These calculated values have been blurred a little, so none is exact

Q: What does approximate HSE06 give for the N_Si-B_Si associate in diamond cubic Si?
A: The binding energy (positive if they attract) (Fermi level at the conduction band's bottom) is -0.3 eV.

Task: estimate the approximate HSE06 result for the Na_Mg-Al_Mg associate in rock salt MgO.
Answer: binding energy (positive if they attract) (Fermi level at mid-gap) 0.43 eV

Task: estimate the approximate HSE06 result for the Zr_Al-B_Al associate in 2H-AlN.
Answer: binding energy (positive if they attract) (between neutral defects) 0.47 eV

Q: What does approximate HSE06 give for S on O's site next to a vacancy of Hf in monoclinic HfO2 (P21/c) (remark: the host may rearrange around S_O–v_Hf(+4); S_O–v_Hf(0) can rearrange into a lower defect; S_O–v_Hf can rearrange into a lower defect)?
A: The transition level above valence band (+4/0) is 2.11 eV.

Q: What does approximate HSE06 give for Ge on Ga's site next to a vacancy of O in β-Ga2O3 (C2/m) (remark: at or just beyond a band edge in HSE06)?
A: The transition level above valence band (+1/-1) is 4.17 eV.

Q: What does approximate HSE06 give for the H_i-Ti_Hf associate in HfSiO4 (I41/amd)?
A: The binding energy (positive if they attract) (Ti_Hf(-1) + H_i(-1) → Ti_Hf–H_i(-2)) is -0.62 eV.

Task: estimate the approximate HSE06 result for the v_Zr-W_Hf associate in HfZrO4 (Pc) (chemically ordered alloy) (remark: v_Zr can rearrange into a lower defect; a level of W_Hf–v_Zr may be missing).
Answer: binding energy (positive if they attract) (W_Hf(0) + v_Zr(-4) → W_Hf–v_Zr(-4)) 0.22 eV

Q: What does approximate HSE06 give for the N_O-B_Si associate in sinoite (Si2N2O)?
A: The transition level above valence band (+2/+1) is -0.05 eV.

Task: estimate the approximate r²SCAN result for interstitial potassium diffusion in bulk 2H-WSe2 (q = +1) (remark: r2SCAN's barrier changed by -0.31 eV from the smaller supercell to the larger, so it may not be converged in the cell's size).
Answer: migration barrier (within the (0 0 1) plane) 2.03 eV

Q: What does approximate HSE06 give for the v_Ge-As_Si associate in zinc blende SiGe (chemically ordered alloy) (remark: As_Si–v_Ge(-1) can rearrange into a lower defect; As_Si–v_Ge(-2) can rearrange into a lower defect)?
A: The transition level above valence band (-1/-2) is 1.42 eV.

Q: What does approximate HSE06 give for the v_O-v_O associate in alpha-quartz SiO2 (remark: v_O–v_O(+4) may not be converged)?
A: The binding energy (positive if they attract) (v_O(+2) + v_O(+2) → v_O–v_O(+4)) is 0.66 eV.

Task: estimate the approximate HSE06 result for the As_Ge-As_Ge associate in diamond-cubic Ge.
Answer: binding energy (positive if they attract) (Fermi level at mid-gap) -0.25 eV

Q: What does approximate HSE06 give for the v_Si-Cl_C associate in 4H-SiC (remark: v_Si can rearrange into a lower defect)?
A: The binding energy (positive if they attract) (between neutral defects) is 7.18 eV.

Task: estimate the approximate HSE06 result for the Sn_Zn-Mg_Zn associate in wurtzite ZnO (P63mc).
Answer: binding energy (positive if they attract) (Fermi level at the valence band's top) -0.01 eV

Task: estimate the approximate HSE06 result for interstitial tantalum diffusion in tetragonal SrTiO3 (q = +5).
Answer: migration barrier (in all three dimensions) 3.41 eV

Q: What does approximate HSE06 give for the Zr_La-F_O associate in hexagonal La2O3 (P-3m1)?
A: The transition level above valence band (+2/+1) is 4.85 eV.

Q: What does approximate HSE06 give for Ca on Zr's site next to Ca on Zr's site in monoclinic ZrO2 (P21/c) (remark: the host may rearrange around Ca_Zr–Ca_Zr(+1); a lower state of Ca_Zr–Ca_Zr(+1) may be missing; the host may rearrange around Ca_Zr(0))?
A: The binding energy (positive if they attract) (Ca_Zr(0) + Ca_Zr(0) + h⁺ → Ca_Zr–Ca_Zr(+1)) is 0.37 eV.

Q: What does approximate HSE06 give for the Li_Zn-Hf_In associate in InGaZnO4 (P2/m) (chemically ordered alloy)?
A: The binding energy (positive if they attract) (between neutral defects) is 2.19 eV.

Task: estimate the approximate HSE06 result for the P_S-Nb_Mo associate in molybdenite (MoS2) (P63/mmc).
Answer: transition level above valence band (0/-1) 0.51 eV

Q: What does approximate HSE06 give for S on As's site next to Si on In's site in CuAu-I ordered InGaAs2 (P-4m2) (an ordered alloy)?
A: The binding energy (positive if they attract) (S_As(+1) + Si_In(+1) → S_As–Si_In(+2)) is -0.66 eV.

Q: What does approximate r²SCAN give for migration of the Au_Al–v_Al pair in fcc Al?
A: The migration barrier (in all three dimensions) is 0.87 eV.

Q: What does approximate HSE06 give for the N_O-Ga_In associate in c-In2O3?
A: The binding energy (positive if they attract) (Ga_In(0) + N_O(0) → Ga_In–N_O(0)) is 0.54 eV.

Q: What does approximate HSE06 give for the H_i-Te_As associate in zinc blende GaAs?
A: The transition level above valence band (+2/0) is 0.01 eV.

Task: estimate the approximate HSE06 result for C on N's site next to interstitial H in β-Si3N4 (P63/m).
Answer: binding energy (positive if they attract) (between neutral defects) 3.74 eV